crystal & method & remark & result \\
\hline
In0.5625Al0.4375As/Cd0.5625Mg0.4375S0.75Se0.25 on InP(001) & ML-HSE06 + spin-orbit coupling & this method failed a lab check & band offset VBM(In$_{0.5625}$Al$_{0.4375}$As) − VBM(Cd$_{0.5625}$Mg$_{0.4375}$S$_{0.75}$Se$_{0.25}$) 1.38 eV \\
interface of Ge$_{0.375}$Si$_{0.625}$ with Si$_{0.03125}$Ge$_{0.84375}$Sn$_{0.125}$ (substrate: Ge(110)) & ML-HSE06 + spin-orbit coupling & this method failed a lab check & band offset VBM(Si$_{0.625}$Ge$_{0.375}$) − VBM(Si$_{0.03125}$Ge$_{0.84375}$Sn$_{0.125}$) -0.63 eV \\
interface of In$_{0.125}$Al$_{0.5}$Ga$_{0.375}$As with GaAs (substrate: Hg$_{0.1875}$Zn$_{0.8125}$S(110)) & ML-HSE06 + spin-orbit coupling & this method failed a lab check & band offset VBM(In$_{0.125}$Al$_{0.5}$Ga$_{0.375}$As) − VBM(GaAs) -0.22 eV \\
interface of Al$_{0.5}$In$_{0.5}$P with AlSb$_{0.25}$P$_{0.75}$ (substrate: GaAs(001)) & ML-HSE06 + spin-orbit coupling & this method failed a lab check & band offset VBM(In$_{0.5}$Al$_{0.5}$P) − VBM(AlP$_{0.75}$Sb$_{0.25}$) -0.47 eV \\